Surrogate-model predictions

With ML-predicted HSE06, we obtain for a complex of a Ta_Hf substitution and a Ni_i interstitial in HfO2 (space group Pca21) (remark: shallow levels aren't counted) a thermodynamic -1/-3 level above the valence band of 5.18 eV.